Approximate values from a learned model for materials that may not exist (not first-principles results)

| Crystal | Space group | Case | Theory | Remark | Result |
|---|---|---|---|---|---|
| amorphous Si0.52Sr0.33Ti0.09Al0.06O1.64 | - | - | ML-HSE06 | a learned potential made the glass | estimated electronic band gap taking tail states into account 4.7 eV |
| Cd2Sn5Pb3Cl12F8 | P21/c | - | ML-r2SCAN+rVV10 | without LO-TO splitting | ω_max(Γ) 415 1/cm |
| PbMg8Si7F48 | R-3, No. 148 | Zr incorporated on the Pb sublattice (ZrPb) | ML-HSE06 | further charges may be stable | transition level ε(+/0) measured from the VBM 3.2 eV |
| interface between a-NdYO3 and GaN | - | - | ML-r2SCAN with hybrid band edges | a learned potential made the glass; this method failed a lab check; 4f levels left out | ΔEc (NdYO3 minus GaN) 1.4 eV |
| amorphous Si0.47La0.23Ba0.17B0.13O1.65 | - | - | ML-r2SCAN with HSE06's shift | a learned potential made the glass; this method failed a lab check | estimated Tauc gap energy ET 6.3 eV |
| amorphous Ca0.9Hf0.1O1.1 on monolayer MoSe2 | - | - | ML-r2SCAN with hybrid band edges | a learned potential made the glass; this method failed a lab check | ΔEc (Ca0.9Hf0.1O1.1 minus MoSe2) 2.9 eV |
| Al2GaS4 | Fd-3m, No. 227 | - | ML-r²SCAN | - | bulk modulus B0 86 GPa |
| AcHgIO6 | P312, No. 149 | - | ML-HSE06, on the structure from r2SCAN | - | optical dielectric constant ε∞ calculated with HSE06 3.6 |
| BaTiGe3O9 | P-6c2, No. 188 | - | ML-r²SCAN | - | me* 2.6 m₀ |
| amorphous Si0.84Ta0.1Y0.06O2.02 | - | - | ML-r²SCAN | a learned potential made the glass | estimated electronic band gap taking tail states into account 4.4 eV |
| O7H6N2S | P21/m | - | ML-r2SCAN+rVV10 | - | me* 9 m₀ |
| Ga4AsP3 | P-43m, No. 215 | Mg incorporated on the Ga sublattice (MgGa) | ML-r2SCAN with HSE06 band edges | further charges may be stable | transition level ε(0/-) measured from the VBM 0.0 eV |
| HfCuGe | Pnma, No. 62 | (100) surface | ML-r²SCAN | - | work function Φ 3.6 eV |
| Mg2Sn3O8 | P6_3mc, No. 186 | interstitial C atom (C(i)) | an ML model of the study of a defect (r2SCAN, against HSE06's band edges) | further charges may be stable | defect formation energy (DFE) with EF at the center of the band gap, under defect-favoring growth conditions 0.7 eV |
| monolayer PtSe2 on Al(111) | - | - | ML-r2SCAN+rVV10 | - | ideal work of separation (unrelaxed) 0.7 J m-2 |
| Zr5GaSn2 | Cmc2_1, No. 36 | (100) surface | ML-r²SCAN | - | DFT-r2SCAN adsorption energy of atomic hydrogen -1.2 eV |
| Co2TaGe | P63/mmc | - | ML-r²SCAN | - | G 104 GPa |
| amorphous In0.12P0.1Te0.22Se0.56 | - | - | ML-r²SCAN | a learned potential made the glass | ε(0) 20 |
| Ba2ZnO3 | C2/c, No. 15 | Al incorporated on the Zn sublattice (AlZn) | ML-HSE06 | further charges may be stable | transition level ε(+/0) measured from the VBM 4.3 eV |
| Ti2AlC contact on CdS(10-10) | - | - | ML-r²SCAN | - | energy per unit interface area -1.1 J m-2 |
| CsRhO2 | P4/nmm, No. 129 | - | ML-r2SCAN+U | - | hole eff. mass 2.3 m₀ |
| β-Al0.5Ga1.5O3/β-Al1.25In0.25Ga0.5O3 on β-Al0.75Ga1.25O3(010) | - | - | an ML model of a dielectric-dependent hybrid + SOC | this method failed a lab check | band offset CBM(β-Al1.25In0.25Ga0.5O3) − CBM(β-Al0.5Ga1.5O3) 0.2 eV |
| Tm on ZnO(10-10) | - | - | ML-r²SCAN | - | energy per unit interface area -7.1 J m-2 |
| cubic tricalcium dinitride | - | (111) surface | ML-r²SCAN | - | ionisation energy 2.3 eV |